Estimates for ideal, clean interfaces

{"compound": "Ce(111) on a W-terminated CuAl2-type W2B(001) substrate", "method": "ML-predicted r2SCAN+rVV10", "remark": "this method has passed no lab check, and failed one on pairs that react", "work of separation [J/m²]": 3.93}
{"compound": "tetragonal Pr2O2Te(103) grown on SnSe(100) (Pnma)", "method": "ML-predicted r2SCAN+rVV10", "work of separation [J/m²]": 0.55}
{"compound": "fcc Rh(111) grown on tetragonal YSi2(001)", "method": "ML-predicted r2SCAN+rVV10", "work of separation [J/m²]": 4.37}
{"compound": "hexagonal WC(10-10) grown on cubic KCl(100)", "method": "ML-predicted r2SCAN+rVV10", "remark": "this method failed a lab check: work of separation", "work of separation [J/m²]": 0.39}
{"compound": "hexagonal Mo2GaC(0001) grown on PbFCl-type LaSF(101)", "method": "ML-predicted r2SCAN+rVV10", "remark": "this method failed a lab check: work of separation", "work of separation [J/m²]": 2.03}
{"compound": "R-3m LiPb(01-12) on P212121 ZnO2H2(001)", "method": "ML-predicted r2SCAN+rVV10", "remark": "this method failed a lab check: work of separation", "work of separation [J/m²]": 1.13}
{"compound": "P21/m Ir4Si5(001) on I4/mmm In(101)", "method": "ML-predicted r2SCAN+rVV10", "work of separation [J/m²]": 2.02}
{"compound": "hexagonal LaCu2(0001) grown on cubic GaP(111)B", "method": "ML-predicted r2SCAN+rVV10", "remark": "this method failed a lab check: work of separation", "work of separation [J/m²]": 2.3}
{"compound": "hexagonal WB2(0001) grown on tetragonal Ba2CaWO6(101)", "method": "ML-predicted r2SCAN+rVV10", "remark": "this method failed a lab check: work of separation", "work of separation [J/m²]": 0.89}
{"compound": "orthorhombic YGe(001) grown on rock-salt HgPo(100)", "method": "ML-predicted r2SCAN+rVV10", "work of separation [J/m²]": 1.46}
{"compound": "δ-Ni2Si(101) grown on tetragonal MgH2(101)", "method": "ML-predicted r2SCAN+rVV10", "remark": "this method failed a lab check: work of separation", "work of separation [J/m²]": 1.88}
{"compound": "chalcopyrite CaGeN2(001) grown on pyrochlore La2Sn2O7(100)", "method": "ML-predicted r2SCAN+rVV10", "work of separation [J/m²]": 2.45}
{"compound": "tetragonal Ta2B(211) grown on orthorhombic InS(010)", "method": "ML-predicted r2SCAN+rVV10", "remark": "this method failed a lab check: work of separation", "work of separation [J/m²]": 2.93}
{"compound": "rhombohedral CuRhO2(01-12) grown on δ-ZnCl2(010)", "method": "ML-predicted r2SCAN+rVV10", "work of separation [J/m²]": 0.98}
{"compound": "tetragonal Cr5B3(101) grown on orthorhombic Rh2O3(100)", "method": "ML-predicted r2SCAN+rVV10", "remark": "this method failed a lab check: work of separation", "work of separation [J/m²]": 3.97}
{"compound": "cubic ScAl3(111) grown on MAX-phase V2GaC(0001)", "method": "ML-predicted r2SCAN+rVV10", "work of separation [J/m²]": 4.5}
{"compound": "tetragonal PdHg(101) grown on rhombohedral GaF3(10-14)", "method": "ML-predicted r2SCAN+rVV10", "remark": "this method failed a lab check: work of separation", "work of separation [J/m²]": 0.59}
{"compound": "C15 MgCu2(100) grown on antifluorite K2Te(110)", "method": "ML-predicted r2SCAN+rVV10", "remark": "this method failed a lab check: work of separation", "work of separation [J/m²]": 0.79}
{"compound": "Fm-3m Rh(111) on Pm-3m TiTc(111)", "method": "ML-predicted r2SCAN+rVV10", "work of separation [J/m²]": 5.02}
{"compound": "Fm-3m YSe(100) on Fd-3m CoAl2O4(100)", "method": "ML-predicted r2SCAN+rVV10", "remark": "this method failed a lab check: work of separation", "work of separation [J/m²]": 2.56}
{"compound": "monoclinic MoO2(10-1) grown on SnSe(010) (Cmcm)", "method": "ML-predicted r2SCAN+rVV10", "remark": "this method failed a lab check: work of separation", "work of separation [J/m²]": 0.42}
{"compound": "Pm-3m Ti3AlC(100) on P-43m Cu3NbSe4(100)", "method": "ML-predicted r2SCAN+rVV10", "remark": "this method failed a lab check: work of separation", "work of separation [J/m²]": 2.04}
{"compound": "Fm-3m VH2(111) on R-3m B6O(10-11)", "method": "ML-predicted r2SCAN+rVV10", "remark": "this method failed a lab check: work of separation", "work of separation [J/m²]": 2.83}
{"compound": "rhombohedral Zr3O(0001) grown on hexagonal Pd2Ge(11-21)", "method": "ML-predicted r2SCAN+rVV10", "work of separation [J/m²]": 3.83}